Estimated by a model fitted to DFT

Within ML-HSE06, a nearest-neighbor pair of tin substituting for zirconium and phosphorus in place of one zirconium atom in monoclinic ZrO2 (space group P21/c) is found to have a pair binding energy for a Fermi level at the conduction band's bottom of -0.37 eV.

A complex of Bi on the Si site and a F interstitial in 4H-SiC was studied in ML-predicted HSE06 (remark: shallow levels aren't counted), where its +2/0 level relative to the VBM equals 0.37 eV.

Within ML-HSE06, Sr on Hf's site next to Te on O's site in monoclinic HfO2 (remark: shallow levels aren't counted) is found to have a (+2/0) level measured from the valence band maximum of 1.88 eV.

Substitutional S on the O sublattice next to a W_Ga substitution in monoclinic Ga2O3 was studied in ML-estimated HSE06 (remark: shallow levels aren't counted), where its location of ε(+5/+3) above the valence band edge equals 0.83 eV.

A single Y atom replacing Al as a nearest neighbour of N occupying one O site in θ-Al2O3 was studied in estimated HSE06 (remark: shallow levels aren't counted), where its energy of the +3/+2 transition above the valence band top equals 0.46 eV.

Within ML-r2SCAN, mobile interstitial Ti with charge +4 in GaN (wurtzite) is found to have an energy barrier for diffusion (excluding formation) of 1.76 eV.

K occupying one Zr site adjacent to substitutional Si on the Hf site in HfZrO4 (space group Pc) (an ordered alloy) was studied in estimated HSE06, where its binding energy evaluated at mid-gap equals 1.16 eV.